Output of a DFT surrogate for possibly hypothetical materials (not calculations)

ML-r²SCAN run on Zr6SnPb3O20 [I-42m, tetragonal] finished: electron band mass = 0.51 mₑ
ML-r²SCAN run on KLiTlFeF6 [F-43m, cubic] finished: electron band mass = 20.1 mₑ
ML-r2SCAN+rVV10 run on Ca2(O2)Cl2 [C2/m, monoclinic] finished: electron band mass = 1.75 mₑ
ML-r2SCAN+rVV10 run on Cs2VPoSe2 [Cmcm, orthorhombic] finished: electron band mass = 1.84 mₑ
ML-r²SCAN run on Sc3Si13Sb3Se12O26 [P1, triclinic] finished: electron band mass = 2.9 mₑ
ML-r2SCAN+rVV10 run on C32Br16Cl2GeN8 [P-1, triclinic] finished: electron band mass = 2.70 mₑ
ML-r²SCAN run on Cs3ZrNbCl4F8 [Pm, monoclinic] finished: electron band mass = 30 mₑ
ML-r²SCAN run on RbGd(SeO3)2 [Pnma, orthorhombic] finished: electron band mass = 5.0 mₑ
ML-r2SCAN+U run on K3Ba2PuO6 [P2/m] finished: electron band mass = 21.0 mₑ
ML-r2SCAN+U run on Cu2NiTiO4 [P2/c, monoclinic] finished: electron band mass = 1.61 mₑ
ML-r2SCAN+rVV10 run on Cs3Ge3As2Cl15 [P6_3/m, hexagonal] finished: electron band mass = 0.94 mₑ
ML-r²SCAN run on FrLiSc2O4 [Cmcm] finished: electron band mass = 0.89 mₑ